Learned estimates of DFT results for real and hypothetical materials:

[ML-r2SCAN+rVV10 with HSE06 band edges] Mg2ZnTe2Se [Cmc21], Se vacancy, in the growth that favours it most (remark: further charges may be stable): E_f(q = +1, EF = E_VBM) = 1.26 eV
[ML-r2SCAN with HSE06 band edges] orthorhombic CuErS₂ [Pnma, #62], substitutional magnesium impurity at the copper site, in the growth that favours it most (remark: further charges may be stable): E_f(q = +1, EF = E_VBM) = -0.20 eV
[ML-r2SCAN with HSE06 band edges] Li6NBr3 [Ibca], interstitial H, in the growth that favours it most (remark: further charges may be stable): E_f(q = +1, EF = E_VBM) = -0.97 eV
[ML-r2SCAN with HSE06 band edges] orthorhombic BeO₄Zn₃ [Pmn2₁, #31], substitutional iodine impurity at the oxygen site, in the growth that favours it most (remark: further charges may be stable): E_f(q = +1, EF = E_VBM) = -0.10 eV
[ML-r2SCAN+rVV10 with HSE06 band edges] CdNiSe2 [Cm], V on Cd's site, in the growth that favours it most (remark: further charges may be stable): E_f(q = +1, EF = E_VBM) = 0.35 eV
[ML-r2SCAN with HSE06 band edges] tetragonal Cd₂OSe [I4̄2d, #122], interstitial hydrogen atom, in the growth that favours it most (remark: further charges may be stable): E_f(q = +1, EF = E_VBM) = -0.65 eV
[ML-r2SCAN with HSE06 band edges] monoclinic Cd₅O₆Sr [C2/m, #12], substitutional neodymium impurity at the cadmium site, in the growth that favours it most (remark: further charges may be stable): E_f(q = +1, EF = E_VBM) = -2.01 eV
[ML-r2SCAN with HSE06 band edges] rhombohedral GaGdO₃ [R3̄c, #167], antisite gallium on the gadolinium sublattice, in the growth that favours it most (remark: further charges may be stable): E_f(q = +1, EF = E_VBM) = 0.96 eV
[ML-r2SCAN with HSE06 band edges] Mg2ZnSe2S [Cmc21], F on Se's site, in the growth that favours it most (remark: further charges may be stable): E_f(q = +1, EF = E_VBM) = -0.63 eV
[ML-r2SCAN+rVV10 with HSE06 band edges] MgBeSe2 [R3m], Cr on Mg's site, in the growth that favours it most (remark: further charges may be stable): E_f(q = +1, EF = E_VBM) = -0.35 eV
[ML-r2SCAN with HSE06 band edges] orthorhombic CdS₂Zn [Pmn2₁, #31], antisite sulfur on the zinc sublattice, in the growth that favours it most (remark: further charges may be stable): E_f(q = +1, EF = E_VBM) = 1.32 eV
[ML-r2SCAN with HSE06 band edges] monoclinic Bi₁₀Mo₃O₂₄ [C2, #5], substitutional iron impurity at the molybdenum site, in the growth that favours it most (remark: further charges may be stable): E_f(q = +1, EF = E_VBM) = 1.68 eV
[ML-r2SCAN with HSE06 band edges] triclinic Bi₂O₄Zn [P1, #1], substitutional aluminum impurity at the zinc site, in the growth that favours it most (remark: further charges may be stable): E_f(q = +1, EF = E_VBM) = -1.69 eV
[ML-r2SCAN with HSE06 band edges] monoclinic Ga₂S₃ [Cc, #9], substitutional phosphorus impurity at the gallium site, in the growth that favours it most (remark: further charges may be stable): E_f(q = +1, EF = E_VBM) = 0.54 eV
[ML-r2SCAN+rVV10 with HSE06 band edges] orthorhombic BrGaTe [Pnnm, #58], antisite tellurium on the bromine sublattice, in the growth that favours it most (remark: further charges may be stable): E_f(q = +1, EF = E_VBM) = 0.33 eV
[ML-r2SCAN+rVV10 with HSE06 band edges] monoclinic O₄SeTe [P2₁/m, #11], substitutional bromine impurity at the tellurium site, in the growth that favours it most (remark: further charges may be stable): E_f(q = +1, EF = E_VBM) = 0.42 eV
[ML-r2SCAN with HSE06 band edges] triclinic Al₈Mg₈N₇O₈Sb [P1, #1], vacancy on the nitrogen sublattice, in the growth that favours it most (remark: further charges may be stable): E_f(q = +1, EF = E_VBM) = 0.10 eV
[ML-r2SCAN+rVV10 with HSE06 band edges] monoclinic HfS₃ [P2₁/m, #11], substitutional fluorine impurity at the sulfur site, in the growth that favours it most (remark: further charges may be stable): E_f(q = +1, EF = E_VBM) = 0.25 eV
[ML-r2SCAN with HSE06 band edges] hexagonal AsCaCu [P6₃/mmc, #194], substitutional oxygen impurity at the arsenic site, in the growth that favours it most (remark: further charges may be stable): E_f(q = +1, EF = E_VBM) = 3.89 eV
[ML-r2SCAN with HSE06 band edges] In6S7 [P21/m], Cl on S's site, in the growth that favours it most (remark: further charges may be stable): E_f(q = +1, EF = E_VBM) = -0.12 eV
[ML-r2SCAN with HSE06 band edges] monoclinic AsMg₂P₃Si₂ [C2, #5], substitutional oxygen impurity at the phosphorus site, in the growth that favours it most (remark: further charges may be stable): E_f(q = +1, EF = E_VBM) = 1.12 eV
[ML-r2SCAN with HSE06 band edges] monoclinic CuF₂Y [C2/m, #12], substitutional zirconium impurity at the yttrium site, in the growth that favours it most (remark: further charges may be stable): E_f(q = +1, EF = E_VBM) = 0.04 eV
[ML-r2SCAN with HSE06 band edges] O₄SiZn₂-II, substitutional aluminum impurity at the zinc site, in the growth that favours it most (remark: further charges may be stable): E_f(q = +1, EF = E_VBM) = -2.92 eV
[ML-r2SCAN with HSE06 band edges] monoclinic BaRaSb₄Se₄Te₄ [P2₁/c, #14], substitutional aluminum impurity at the antimony site, in the growth that favours it most (remark: further charges may be stable): E_f(q = +1, EF = E_VBM) = 0.83 eV
[ML-r2SCAN with HSE06 band edges] trigonal As₄BaMg₅ [P3̄m1, #164], substitutional nickel impurity at the magnesium site, in the growth that favours it most (remark: further charges may be stable): E_f(q = +1, EF = E_VBM) = 1.18 eV
[ML-r2SCAN+rVV10 with HSE06 band edges] AgBiP2Se6 [R-3], I on Se's site, in the growth that favours it most (remark: further charges may be stable): E_f(q = +1, EF = E_VBM) = 0.55 eV
[ML-r2SCAN with HSE06 band edges] tetragonal As₂CdSn [I4̄2d, #122], substitutional indium impurity at the cadmium site, in the growth that favours it most (remark: further charges may be stable): E_f(q = +1, EF = E_VBM) = -0.31 eV
[ML-r2SCAN+rVV10 with HSE06 band edges] tetragonal AlAs₂Ga [I4̄2d, #122], aluminum self-interstitial, in the growth that favours it most (remark: further charges may be stable): E_f(q = +1, EF = E_VBM) = 2.47 eV
[ML-r2SCAN with HSE06 band edges] orthorhombic CdCu₂S₂Se₂Sn [Fmm2, #42], vacancy on the tin sublattice, in the growth that favours it most (remark: further charges may be stable): E_f(q = +1, EF = E_VBM) = 2.80 eV
[ML-r2SCAN with HSE06 band edges] monoclinic Mo₂O₇Zn [P2₁, #4], substitutional phosphorus impurity at the oxygen site, in the growth that favours it most (remark: further charges may be stable): E_f(q = +1, EF = E_VBM) = 2.13 eV
[ML-r2SCAN with HSE06 band edges] orthorhombic AgO₂Rb₃ [Ibam, #72], interstitial hydrogen atom, in the growth that favours it most (remark: further charges may be stable): E_f(q = +1, EF = E_VBM) = 0.06 eV
[ML-r2SCAN with HSE06 band edges] Sn7SiO16 [Immm], Si vacancy, in the growth that favours it most (remark: further charges may be stable): E_f(q = +1, EF = E_VBM) = 6.74 eV